Estimated by a model fitted to DFT

| formula | theory | remark | result |
|---|---|---|---|
| orthorhombic MgSiN2(010)/monoclinic Ta2O5(100) | estimated r²SCAN+rVV10 | - | interface separation energy 2.78 J/m^2 |
| Im-3m Fe(100) on I4/mmm Pt2Si(100) | estimated r²SCAN+rVV10 | - | interface separation energy 3.7 J/m^2 |
| NiAl(110) on MoSi2(101) (molybdenum disilicide structure) | estimated r²SCAN+rVV10 | this method has passed no lab check, and failed one on pairs that react | work of interfacial separation per unit area 3.56 J/m^2 |
| trigonal Ag2BaS2(0001)/rhombohedral Cs2O(0001) | estimated r²SCAN+rVV10 | - | interface separation energy 0.37 J/m^2 |
| CoAl(110)/BaO-terminated BaSnO3(001) interface | estimated r²SCAN+rVV10 | this method failed a lab check: a work of adhesion's change between two substrates | work of interfacial separation per unit area 0.8 J/m^2 |
| Pd(111)/LaInO3(100) interface | estimated r²SCAN+rVV10 | this method failed a lab check: a work of adhesion's change between two substrates | work of interfacial separation per unit area 1.63 J/m^2 |
| P-62m Pd2Si(10-10) on Pbam Y4C5(100) | estimated r²SCAN+rVV10 | - | interface separation energy 2.05 J/m^2 |
| R-3m AgScO2(01-12) on Pa-3 RuTe2(100) | estimated r²SCAN+rVV10 | - | interface separation energy 0.64 J/m^2 |
| hexagonal Ru7B3(11-20)/cubic HfMo2(110) | estimated r²SCAN+rVV10 | - | interface separation energy 5.71 J/m^2 |
| hexagonal CoSn(20-21)/hexagonal Sm(0001) | estimated r²SCAN+rVV10 | - | interface separation energy 2.89 J/m^2 |
| P6/mmm NbB2(11-20) on P-3m1 CaMg2As2(10-11) | estimated r²SCAN+rVV10 | this method failed a lab check: work of separation | interface separation energy 1.29 J/m^2 |
| cubic TbMg(100)/tetragonal ZnSiAs2(100) | estimated r²SCAN+rVV10 | this method failed a lab check: work of separation | interface separation energy 2.48 J/m^2 |
| Au(001) on ZrO2(001) (baddeleyite structure) | estimated r²SCAN+rVV10 | this method failed a lab check: a work of adhesion's change between two substrates | work of interfacial separation per unit area 0.86 J/m^2 |
| tetragonal TiSb2(110)/cubic V3Si(111) | estimated r²SCAN+rVV10 | - | interface separation energy 3.09 J/m^2 |
| hexagonal NiSb(10-11)/hexagonal Re(0001) | estimated r²SCAN+rVV10 | - | interface separation energy 3.2 J/m^2 |
| hexagonal Ta5N6(0001)/tetragonal In(101) | estimated r²SCAN+rVV10 | - | interface separation energy 2.1 J/m^2 |